Machine-learning estimates, not calculations

Fm-3m LaS(100) on P4/mmm TiAlN2(001) [rock salt (100)] by ML-estimated r2SCAN+rVV10 => separation work 1 J/m2
orthorhombic Pd3S (001) deposited on C15 ZrW2 (100) by ML-estimated r2SCAN+rVV10 => separation work 4.7 J/m2
Ni (001) in contact with PbF2 (110) by ML-estimated r2SCAN+rVV10 (remark: this method failed a lab check: a work of adhesion's change between two substrates) => ideal work of separation (W_sep) 0.9 J/m2
fcc Al (100) deposited on hexagonal Nb2AlC (0001) by ML-estimated r2SCAN+rVV10 => separation work 4.3 J/m2
cubic LuPd (100) deposited on cubic CuCl (100) by ML-estimated r2SCAN+rVV10 (remark: this method failed a lab check: work of separation) => separation work 2.8 J/m2
Fm-3m Cu(100) on I41/a AgTcO4(101) by ML-estimated r2SCAN+rVV10 (remark: this method failed a lab check: work of separation) => separation work 1.4 J/m2
R-3m GeSb2Te4(0001) on I4/mmm Ba2PbO4(001) by ML-estimated r2SCAN+rVV10 => separation work 0.4 J/m2
TaN (10-10) [P-62m] deposited on tetragonal CuGaS2 (101) by ML-estimated r2SCAN+rVV10 (remark: this method failed a lab check: work of separation) => separation work 2.2 J/m2
hexagonal TaS2 (0001) deposited on MAX-phase Ti2AlN (0001) by ML-estimated r2SCAN+rVV10 => separation work 3.3 J/m2
orthorhombic Zr3AlN (010) deposited on trigonal Ti2O (0001) by ML-estimated r2SCAN+rVV10 => separation work 3.8 J/m2
P213 CoSi(111) on P63/mmc Sc2O2S(0001) by ML-estimated r2SCAN+rVV10 (remark: this method failed a lab check: work of separation) => separation work 2 J/m2
fcc Au (111) deposited on tetragonal Ta5Si3 (211) by ML-estimated r2SCAN+rVV10 => separation work 3.3 J/m2
cubic LuRh2 (100) deposited on tetragonal Nb5Si3 (110) by ML-estimated r2SCAN+rVV10 => separation work 4.5 J/m2
cubic CoAl (100) deposited on tetragonal CuAl2 (110) by ML-estimated r2SCAN+rVV10 => separation work 5.6 J/m2
orthorhombic Nb3B4 (001) deposited on hexagonal WS2 (0001) by ML-estimated r2SCAN+rVV10 (remark: this method failed a lab check: work of separation) => separation work 1.4 J/m2
4H SiC (10-10) deposited on trigonal MgBe2N2 (0001) by ML-estimated r2SCAN+rVV10 => separation work 2.8 J/m2
P-3m1 BaMg2P2(10-11) on Pmc21 AlInN2(110) [wurtzite (10-10)] by ML-estimated r2SCAN+rVV10 => separation work 1.4 J/m2
cubic YPd3 (100) deposited on orthorhombic LaOS (201) by ML-estimated r2SCAN+rVV10 (remark: this method failed a lab check: work of separation) => separation work 2.2 J/m2
cubic GaN (100) deposited on fergusonite GdNbO4 (110) by ML-estimated r2SCAN+rVV10 => separation work 1.8 J/m2
tetragonal NbTe4 (100) deposited on cubic TiC (100) by ML-estimated r2SCAN+rVV10 => separation work 0.6 J/m2
hexagonal Ti2AlC (0001) deposited on hexagonal LaZn5 (10-10) by ML-estimated r2SCAN+rVV10 => separation work 3.4 J/m2
fcc Ag (111) deposited on tetragonal BaHfN2 (001) by ML-estimated r2SCAN+rVV10 (remark: this method failed a lab check: work of separation) => separation work 0.8 J/m2
β-W (100) deposited on cubic InP (110) by ML-estimated r2SCAN+rVV10 (remark: this method failed a lab check: work of separation) => separation work 2.9 J/m2
body-centered tetragonal In (101) deposited on orthorhombic ZrPtGe (001) by ML-estimated r2SCAN+rVV10 => separation work 2.2 J/m2